Surrogate-model predictions:

ML-r²SCAN+rVV10 with HSE06 band edges run on film of Na(110) on YAlO₃(001) finished: ΦBn = 2.56 eV
ML-r²SCAN+rVV10 with HSE06 band edges run on film of CuPd(110) on CeO₂(111) finished: ΦBn = 0.86 eV
ML-r²SCAN+rVV10 with HSE06 band edges run on film of In(101) on Na₂O(111) finished: ΦBn = 1.45 eV
ML-r²SCAN+rVV10 with HSE06 band edges run on film of Co(0001) on Zr-terminated SrZrO₃(101) finished: ΦBn = 2.15 eV
ML-r²SCAN+rVV10 with HSE06 band edges run on film of Os(0001) on Nb₂O₅(110) finished: ΦBn = 1.20 eV
ML-r²SCAN+rVV10 with HSE06 band edges run on Ti(0001) on AlPO4(10−12) (berlinite structure) finished: ΦBn = 2.63 eV
ML-r²SCAN+rVV10 with HSE06 band edges run on Ir(001) on Ga2O3(01−12) (corundum structure) finished: ΦBn = 1.60 eV
ML-r²SCAN+rVV10 with HSE06 band edges run on film of Zr(0001) on NaTaO₃(010) finished: ΦBn = 0.05 eV
ML-r²SCAN+rVV10 with HSE06 band edges run on CuAu(101) on SiO2(111) (α-cristobalite structure) finished: ΦBn = 5.07 eV
ML-r²SCAN+rVV10 with HSE06 band edges run on film of Pt(111) on anatase-structured TiO₂(001) finished: ΦBn = 0.76 eV
ML-r²SCAN+rVV10 with HSE06 band edges run on Ru(0001) on KBr(110) (rock salt structure) finished: ΦBn = 2.08 eV
ML-r²SCAN+rVV10 with HSE06 band edges run on film of Pt₃Sn(111) on YF₃(111) finished: ΦBn = 4.79 eV